V4Co4Si7 [I4/mmm], (100) surface
functional: an ML model of the study of adsorption in HSE06+D4 (starting from r2SCAN's structures)
adsorption energy of H by HSE06+D4: -1.08 eV

Se₀.₆₇Ga₀.₁₄Ge₀.₁Si₀.₀₉ glass
functional: ML-r2SCAN+D3
remark: a learned potential made the glass
formation energy: -0.35 eV/atom

ordered In₀.₂₅Ga₀.₇₅N [Cm, no. 8], substitutional manganese impurity at the gallium site
functional: ML-r2SCAN with HSE06 band edges
remark: further charges may be stable
transition level above valence band (+1/0): 1.13 eV

KNbO3/Sr0.5Pb0.5ZrO3 on LaScO3(001)
functional: an ML model of a dielectric-dependent hybrid + spin-orbit coupling
remark: this method failed a lab check
electron barrier from the first layer into the second: 2.13 eV

InPt2Al2 [P-3m1], (01-11) surface
functional: ML-r2SCAN meta-GGA
adsorption energy of H by r2SCAN: -0.13 eV

Ni₈Zr₃₃N₃₀ [P1̄, no. 2]
functional: ML-r2SCAN meta-GGA
formation energy: -1.65 eV/atom

Na₄PtIn [P6₃/mmc, no. 194], (0001) face
functional: ML-r2SCAN meta-GGA
surface energy: 0.25 J/m2

Al₀.₁₈₇₅Ga₀.₈₁₂₅N/In₀.₃₇₅Ga₀.₆₂₅N, strained to GaN (0001)
functional: ML-HSE06 + spin-orbit coupling
remark: this method failed a lab check
hole barrier from the first layer into the second: -0.54 eV

BaNpVO₆ [P3̄1c, no. 163]
functional: ML-r2SCAN meta-GGA
remark: without LO-TO splitting
highest zone-center phonon: 710 cm-1

MnPt₈ [Immm, no. 71]
functional: ML-r2SCAN meta-GGA
predicted band gap: 0.00 eV

K2LiAlP2 [Ibam], Al vacancy
functional: ML-HSE06 hybrid DFT
remark: further charges may be stable
transition level above valence band (0/-1): 1.09 eV

Pd₂Lu₃ [C2/c, no. 15], (010) face
functional: ML-r2SCAN meta-GGA
work function: 3.33 eV